Q: What does ML-PBEsol + SOC give for Bi2Co in Pa-3, No. 205?
A: The bulk resistivity at room temperature is 61 μΩ-cm.

Q: What does ML-DFT (PBEsol) give for InLa3O in Pm-3m, No. 221?
A: The bulk resistivity at room temperature is 25.0 μΩ-cm.

Q: What does ML-DFT (PBEsol) give for Zr4AlS8 in R3m, No. 160?
A: The bulk resistivity at room temperature is 99 μΩ-cm.

Task: estimate the ML-r2SCAN meta-GGA result for Ti3ZnSn3P2 in P21/m.
Answer: bulk resistivity at room temperature 51 μΩ-cm

Q: What does ML-r2SCAN meta-GGA give for Y3Nb2Co2MoIr in P4/mmm?
A: The bulk resistivity at room temperature is 44.8 μΩ-cm.

Q: What does ML-r2SCAN meta-GGA give for Ag3MgRh4 in Pmmm, No. 47?
A: The bulk resistivity at room temperature is 14.1 μΩ-cm.

Task: estimate the ML-r2SCAN meta-GGA result for ZrSi6Ni5Sb4 in P-4m2.
Answer: bulk resistivity at room temperature 22.5 μΩ-cm

Q: What does ML-r2SCAN meta-GGA give for IrNbMnTaScZr in P4/nmm, No. 129?
A: The bulk resistivity at room temperature is 39.0 μΩ-cm.

Q: What does ML-r2SCAN meta-GGA give for SnZr4Hf in F-43m, No. 216?
A: The bulk resistivity at room temperature is 117 μΩ-cm.

Q: What does ML-r2SCAN meta-GGA give for LaPdIn in P-62m?
A: The bulk resistivity at room temperature is 77 μΩ-cm.

Task: estimate the ML-r2SCAN meta-GGA result for AgMg2Sn2 in I4/mmm.
Answer: bulk resistivity at room temperature 14.4 μΩ-cm

Task: estimate the ML-r2SCAN meta-GGA result for Ag4Pd in I4/m, No. 87.
Answer: bulk resistivity at room temperature 2.18 μΩ-cm